| formula | symmetry | method | result |
|---|---|---|---|
| Nb₂O₁₀TeTi | Fddd | ML-r2SCAN meta-GGA | mean lattice thermal conductivity with one isotope of each element at 300 K by the Boltzmann equation in r2SCAN 6.0 W/(m K) |
| AuFe₂Si | Fm3̄m | ML-r2SCAN meta-GGA | mean linear thermal expansion at 300 K 16.5 ppm/K |